{"compound": "amorphous Si57B32Ti11 oxide", "method": "ML-DFT-r2SCAN", "remark": "a learned potential made the glass", "static dielectric constant": 4.27}
{"compound": "amorphous Ge₂₅As₁₇Sb₁₁Se₄₇ (at.%)", "method": "ML-DFT-r2SCAN", "remark": "a learned potential made the glass", "static dielectric constant": 15.5}
{"compound": "amorphous Si72Ti17Zn11 oxide", "method": "ML-DFT-r2SCAN", "remark": "a learned potential made the glass", "static dielectric constant": 5.68}
{"compound": "amorphous (Al₂O₃)₀.₇₇(Li₂O)₀.₂₃", "method": "ML-DFT-r2SCAN", "remark": "a learned potential made the glass", "static dielectric constant": 8.1}
{"compound": "amorphous Y₀.₄₇Si₀.₃₉Al₀.₁₄O₁.₃₂N₀.₂₅", "method": "ML-DFT-r2SCAN", "remark": "a learned potential made the glass", "static dielectric constant": 12.3}
{"compound": "amorphous (ZrO₂)₀.₅₉₂(Li₂O)₀.₂₆₁(Al₂O₃)₀.₁₄₈", "method": "ML-DFT-r2SCAN", "remark": "a learned potential made the glass", "static dielectric constant": 15.5}
{"compound": "amorphous Te82Al18 oxide", "method": "ML-DFT-r2SCAN", "remark": "a learned potential made the glass", "static dielectric constant": 17.9}
{"compound": "amorphous Pb56Nb27Zr12Bi5 oxide", "method": "ML-DFT-r2SCAN", "remark": "a learned potential made the glass", "static dielectric constant": 23.2}